Neither calculated nor measured, every value below is a machine-learned model's estimate of what the named method would find. Some random noise has been added.

In ML-estimated r2SCAN, the dopant segregation energy associated with the B-on-Si substitution at the boundary between SiGe(001) and a film of Ca (remark: an idealized interface) is about -0.34 eV.
The ML-estimated r2SCAN+rVV10 number for the relaxed work of adhesion of Pd(001) deposited over 8.5 atoms/nm² of B on Pd-ended PdCoO2(0001) (delafossite structure) (remark: this method has passed no lab check, and failed one on pairs that react) is 4.4 J/m2.
According to ML-estimated HSE06, the pair binding energy (energy of the isolated neutral defects minus that of the neutral pair) for the nearest-neighbour configuration of a single Au atom replacing Ge and Ba on a host lattice site in Ge equals 1.62 eV.
ML-estimated r2SCAN | the CuPd(110)/RuO2(100) (rutile structure) junction incorporating an amount of Cl equivalent to 0.62 ML (remark: not checked against measurements) | impurity-modified work of separation | 0.51 J/m2
The ML-estimated r2SCAN value of the segregation energy (negative when the best interface site is more stable than a site inside the semiconductor) for Al on SiGe(110) with the Fe interstitial at the interface (remark: an idealized interface) is -2.5 eV.
The short answer is that the ML-estimated r2SCAN best-site segregation energy for an extra Cl atom between lattice sites where Ca5Si3 meets Ge(111) (remark: an idealized interface) is -6.3 eV.
The table lists the ML-estimated HSE06 binding energy (cost of moving the two defects far apart, all species neutral) for a complex of Fe at a site normally held by Si and Ba occupying one Si site at nearest-neighbour separation in silicon as 1.87 eV.
